Surrogate-model predictions for real and hypothetical materials (not first-principles results).

With ML-r²SCAN+rVV10, we obtain for trigonal MgSe₂O₆F₂ in P-3 a hole mass of 7.4 m_e.
Calculations on trigonal Lu₁₀MgTi₇O₃₀ in P3 with ML-DFT-r2SCAN yield a hole mass of 7.2 m_e.
Calculations on Sr2YHfIn2AsO11 in P21/c with ML-DFT-r2SCAN yield a hole mass of 4.1 m_e.
With ML-r²SCAN+rVV10, we obtain for tetragonal Cs₂ZrI₆ in I4/mmm a hole mass of 1.04 m_e.
With ML-r²SCAN+rVV10, we obtain for monoclinic NaAgCl₄ in P2₁/c a hole mass of 3.11 m_e.
With ML-DFT-r2SCAN, we obtain for orthorhombic Er(SeS₃)Cl in Pnma a hole mass of 1.86 m_e.
Calculations on trigonal KTlF₄ in P3₁ with ML-DFT-r2SCAN yield a hole mass of 12.1 m_e.
With ML-DFT-r2SCAN, we obtain for orthorhombic Rb₃PaO₄ in Cmmm a hole mass of 2.11 m_e.
With ML-DFT-r2SCAN, we obtain for triclinic H₂TiO₃ in P1 a hole mass of 3.6 m_e.
With ML-r²SCAN+rVV10, we obtain for orthorhombic Cs₃MgBe₂V₂InS₉ in Cmcm a hole mass of 8.3 m_e.
With ML-DFT-r2SCAN, we obtain for tetragonal ordered Sn₀.₂₅Ge₀.₅Si₀.₂₅ in I-42d a hole mass of 0.231 m_e.
Calculations on Ba4CeTh3N8 in R-3m with ML-r²SCAN+rVV10 yield a hole mass of 0.70 m_e.
Calculations on Sr2Zn4Cd5Mo2S4O13 in P1 with ML-DFT-r2SCAN yield a hole mass of 3.11 m_e.
Calculations on Na2UTe2O10 in C2/m with ML-DFT-r2SCAN yield a hole mass of 4.4 m_e.
Calculations on Cs7Mg3H2S9 in P4/mmm with ML-r²SCAN+rVV10 yield a hole mass of 4.3 m_e.
Calculations on orthorhombic Cs₅NbO₄F₂ in Amm2 with ML-r²SCAN+rVV10 yield a hole mass of 4.4 m_e.
With ML-DFT-r2SCAN, we obtain for monoclinic ordered MgInAgSe₀.₇₅S₂.₂₅ in P2 a hole mass of 1.30 m_e.
With ML-DFT-r2SCAN, we obtain for tetragonal KSr₂Ta₃O₁₀ in P4/mmm a hole mass of 3.00 m_e.
With ML-r²SCAN+rVV10, we obtain for monoclinic Li₃SBr in P2₁/m a hole mass of 1.50 m_e.
With ML-r²SCAN+rVV10, we obtain for TlSn2Br5 in I4/mcm a hole mass of 1.57 m_e.
Calculations on triclinic CuHg₈Zn₇O₁₆ in P-1 with ML-DFT-r2SCAN yield a hole mass of 6.2 m_e.
Calculations on monoclinic Sr₂GdBiO₆ in P2₁/c with ML-DFT-r2SCAN yield a hole mass of 3.3 m_e.
With ML-DFT-r2SCAN, we obtain for monoclinic NaBiAs₂O₇ in C2/c a hole mass of 2.20 m_e.
With ML-r²SCAN+rVV10, we obtain for Ge12H8N4O in C2/c a hole mass of 1.22 m_e.
With ML-DFT-r2SCAN, we obtain for tetragonal Mg₂GeTe₄ in P4₁22 a hole mass of 0.72 m_e.
Calculations on Cs2PoO3 in P321 with ML-r²SCAN+rVV10 yield a hole mass of 4.6 m_e.
With ML-DFT-r2SCAN, we obtain for orthorhombic Rb₂Na₂TeSeO₈ in Pnma a hole mass of 11.3 m_e.
Calculations on monoclinic Zn₄In₄AgAs₃Se₆ in Cm with ML-r²SCAN+rVV10 yield a hole mass of 0.46 m_e.
Calculations on CdIn2HfO6 in R3 with ML-DFT-r2SCAN yield a hole mass of 3.9 m_e.
With ML-HSE06 with spin-orbit coupling where it matters, averaged at 300 K, over all directions, we obtain for triclinic Hf₃Al₆Zn₃As₈N₄ in P-1 a mean hole mass in HSE06 of 0.33 mₑ.
Calculations on orthorhombic Rb₂CaZnP₂ in Ibam with ML-r²SCAN+rVV10 yield a hole mass of 1.34 m_e.
Calculations on Ba3Ca9Ge4Se20 in P42/nmc with ML-DFT-r2SCAN yield a hole mass of 2.24 m_e.